Learned estimates of DFT results for known or invented materials (not calculations):

magnesium nickel oxide Mg4NiO5 (C2/c)
functional: ML-DFT (r2SCAN)
effective hole mass: 3.7 m₀

RbNaF4 (C2/c)
functional: ML-DFT (r2SCAN)
effective hole mass: 12.1 m₀

Fm-3m SrTe(100) on P4/nmm WO3(001)
functional: ML-r2SCAN+rVV10
remark: this method failed a lab check
separation work: 0.55 J m⁻²

Y4NiTa3O12 (P-1)
functional: ML-r2SCAN+U
average electron effective mass: 5.1 m₀

F-43m LiZnP(110) on I-4 Cu2ZnSnS4(001), fit 2
functional: ML-r2SCAN+rVV10 with HSE06 band edges
valence band step from Cu2ZnSnS4 to LiZnP: 0.45 eV

HgZn(NH2)F3 (Pmn21), (010) slab
functional: ML-DFT (r2SCAN)
γ_surf: 0.25 J m⁻²

Pd6Au5Be intermetallic (Immm), (103) slab
functional: ML-DFT (r2SCAN)
γ_surf: 1.38 J m⁻²

AlSb0.3125As0.6875/In0.625Ga0.375As0.875P0.125 interface, pseudomorphic on InP(001)
functional: ML-HSE06 + SOC
remark: this method failed a lab check
conduction band step from AlAs0.6875Sb0.3125 to In0.625Ga0.375As0.875P0.125: -0.78 eV

barium lanthanum silver telluride BaLaAgTe3 (P21/m), at 300 K
functional: ML-r2SCAN+rVV10
kL (no isotope scattering): 1.29 W/m-K

K3AuO(110) (Pm-3m) contacted by PrMg2(110) (Fd-3m)
functional: ML-r2SCAN+rVV10 with HSE06 band edges
remark: this method failed a lab check; 4f levels left out
Schottky barrier height for electrons: -0.12 eV

actinium tantalum oxide AcTaO4 (P21/c), (001) slab
functional: ML-DFT (r2SCAN)
ionization potential (IP): 5.89 eV

scandium nickel boride ScNiB4 (Pbam), (211) slab
functional: ML-DFT (r2SCAN)
vacuum work function: 4.44 eV

a-In-Hf-O (cation ratio In:Hf = 96:4)
functional: ML-r2SCAN+rVV10
remark: a learned potential made the glass
density: 7.02 g/cm³

RbTl(H2PO4)2 (P21)
functional: ML-DFT (r2SCAN)
modulus of rigidity (G): 10.5 GPa

Ca2Ge(100) (Pnma)/Cu3VSe4(100) (P-43m) heterojunction
functional: ML-r2SCAN+rVV10 with HSE06 band edges
valence band step from Cu3VSe4 to Ca2Ge: 1.44 eV

copper manganese magnesium telluride CuMnMg2Te4 (I-42m)
functional: ML-r2SCAN+rVV10
remark: without LO-TO splitting
highest-frequency Γ mode without LO–TO splitting: 259 cm-1

a-IGZO (Zn:In:Ga = 65:26:9)
functional: ML-r2SCAN+rVV10
remark: a learned potential made the glass
density: 5.95 g/cm³

barium molybdenum oxide BaMoO4 (I41/a), barium interstitial
functional: ML-r2SCAN with HSE06 band edges
remark: further charges may be stable
(1+/0) thermodynamic transition level above the valence band edge: 4.60 eV

I4/mmm Ba3In2O6(001) on P63/mmc BaAgSb(11-20)
functional: ML-r2SCAN+rVV10 with HSE06 band edges
valence band step from BaAgSb to Ba3In2O6: -2.58 eV

scandium telluride Sc2Te3 (R-3), antimony on the tellurium site
functional: ML-DD-RSH-CAM
remark: further charges may be stable
(0/1-) thermodynamic transition level above the valence band edge: 0.00 eV

scandium titanium iron nitride ScTi5FeN13 (Cmcm)
functional: ML-hybrid DFT (HSE06)
estimated energy band gap: 0.00 eV

AuAl3 intermetallic (Cmcm), (010) slab
functional: ML-DFT (r2SCAN)
vacuum work function: 4.37 eV

Rh(001)/V-terminated V3Si(111) (A15 type)
functional: ML-r2SCAN+rVV10
remark: this method failed a lab check
ideal work of separation (W_sep): 5.57 J m⁻²

InP/a-La0.9Zr0.1O0.94N0.4 interface
functional: ML-r2SCAN with hybrid band edges
remark: a learned potential made the glass; this method failed a lab check
conduction band step from InP to La0.9Zr0.1O0.94N0.4: 1.55 eV

Ca3PN(100) (Pm-3m) contacted by MnPt(110) (P4/mmm)
functional: ML-r2SCAN+rVV10 with HSE06 band edges
remark: this method failed a lab check
Schottky barrier height for electrons: 1.33 eV

TbTmTi4Ga4Ir4 (P-3m1)
functional: ML-DFT (r2SCAN)
ΔEf: -0.85 eV/atom

β-Al1.25In0.25Ga0.5O3/β-Ga1.25Al0.75O3 interface, pseudomorphic on β-Al1.25Ga0.75O3(010)
functional: an ML model of a dielectric-dependent hybrid + SOC
remark: this method failed a lab check
valence band step from β-Al0.75Ga1.25O3 to β-Al1.25In0.25Ga0.5O3: -0.14 eV

silver aluminum tin selenide AgAlSnSe4 (I-4)
functional: ML-DFT (r2SCAN)
estimated energy band gap: 1.49 eV

hafnium tin oxide HfSn3O8 (P1), oxygen vacancy defect
functional: ML-r2SCAN with HSE06 band edges
remark: further charges may be stable
(0/1-) thermodynamic transition level above the valence band edge: 3.76 eV

ZnCu2Ge11Te9Se5 (P-1), at 300 K
functional: ML-DFT (r2SCAN)
kL (no isotope scattering): 1.47 W/m-K

C6H14F4HfN2O2 (C2/c)
functional: ML-hybrid DFT (HSE06)
estimated energy band gap: 6.72 eV

rhenium silicide Re3Si (Pm-3n), (111) slab
functional: ML-DFT (PBEsol)
vacuum work function: 4.77 eV